Estimated by a model fitted to DFT

Fm-3m Ag(110) on P212121 GeF2(011) was studied in ML-r²SCAN+rVV10 (remark: this method failed a lab check: work of separation), where its ideal work of separation equals 0.5 J m⁻².

Within ML-r²SCAN+rVV10, NiS(02-21) (R3m) deposited on V3B2(100) (P4/mbm) is found to have an ideal work of separation of 4.2 J m⁻².

Gd2BiO2(001) (I4/mmm) deposited on Nb3Te4(10-10) (P63/m) was studied in ML-r²SCAN+rVV10, where its ideal work of separation equals 1.7 J m⁻².

RhTe(10-10) (P63/mmc) deposited on Y2BiO2(103) (I4/mmm) was studied in ML-r²SCAN+rVV10, where its ideal work of separation equals 0.7 J m⁻².

YPt3(111) (Pm-3m) deposited on MgMoN2(0001) (P63/mmc) was studied in ML-r²SCAN+rVV10 (remark: this method failed a lab check: work of separation), where its ideal work of separation equals 3.5 J m⁻².

Within ML-r²SCAN+rVV10, Bi(01-15) (R-3m) deposited on ScAlO3(110) (Pnma) (remark: this method failed a lab check: work of separation) is found to have an ideal work of separation of 0.5 J m⁻².

La2O2S(01-11) (P-3m1) deposited on ZnGa2Se4(001) (I-4) was studied in ML-r²SCAN+rVV10, where its ideal work of separation equals 1 J m⁻².

Ga2O3(0001) (R-3c) deposited on UO2F2(0001) (R-3m) was studied in ML-r²SCAN+rVV10, where its ideal work of separation equals 0.4 J m⁻².